ML estimates.

1. a-SiAlTaOxNy (Si:Al:Ta = 42:40:18, O:N = 61:39): an ML model of a learned potential density 4.0 g cm⁻³
2. a-Ga8S55Sb7Se11Si19: an ML model of a learned potential density 2.6 g cm⁻³
3. a-SiLaSrOxNy (Si:La:Sr = 75:18:7, O:N = 72:28): an ML model of a learned potential density 3.5 g cm⁻³
4. amorphous Al62Mg26Si12 oxide: an ML model of a learned potential density 2.8 g cm⁻³
5. a-Si0.66Y0.18Sr0.16O1.75: an ML model of a learned potential density 3.2 g cm⁻³
6. a-SiAlMgYOxNy (Si:Al:Mg:Y = 47:24:18:11, O:N = 74:26): an ML model of a learned potential density 3.1 g cm⁻³
7. amorphous Al42Se40Ta18 oxide: an ML model of a learned potential density 4.0 g cm⁻³
8. a-AlSiOxNy (Al:Si = 56:44, O:N = 86:14): an ML model of a learned potential density 2.7 g cm⁻³